Crystal; Space group; Functional; Result
Al₄CdP₄S; I-4, tetragonal; ML-r2SCAN and r2SCAN+rVV10; electronic dielectric constant 7.18
W₂Pr₂O₉; P2₁/c, monoclinic; ML-r2SCAN+U and HSE06; electronic dielectric constant 4.42
LaCa₃H₉; P3m1, trigonal; ML-DFT-r2SCAN; electronic part of the relative permittivity at the r²SCAN level 4.79
HfLi₂S₃; C2/m, monoclinic; ML-DFT-r2SCAN; electronic part of the relative permittivity at the r²SCAN level 6.08